Neural-network predictions for real and hypothetical materials:

Calculations on MgBe2As2 (P-3m1, No. 164) with ML-r2SCAN yield an εs of 17.9.

Calculations on Rb2InMoF6 (Fm-3m, No. 225) with ML-r2SCAN+U and HSE06 yield an εs of 16.1.

With ML-r2SCAN+U, with HSE06's ε∞, we obtain for Cu2B2O5 (Pna21) an εs of 6.38.

Calculations on NaLuF4 (P3, No. 143) with ML-r2SCAN yield an εs of 9.2.

With ML-r2SCAN, we obtain for Li2TaO3 (Fddd, No. 70) an εs of 21.8.

Calculations on BaSr5S6 (C2/m, No. 12) with ML-r2SCAN and r2SCAN+rVV10 yield an εs of 10.9.

Calculations on Mg4AsNPo (Cmcm, No. 63) with ML-r2SCAN and r2SCAN+rVV10 yield an εs of 22.0.

With ML-r2SCAN, we obtain for Na3Ba2TaN4 (C2/c, No. 15) an εs of 14.7.

With ML-r2SCAN, we obtain for Ca8Zn7BeO16 (Cm, No. 8) an εs of 14.3.

Calculations on Li2W2O7 (Cmc2_1, No. 36) with ML-r2SCANh yield an εs of 33.4.

Calculations on SrIn2P2 (P63/mmc) with ML-r2SCANh yield an εs of 15.2.

With ML-r2SCAN and HSE06, we obtain for Mg(HSeO3)2 (P2_1/c, No. 14) an εs of 5.68.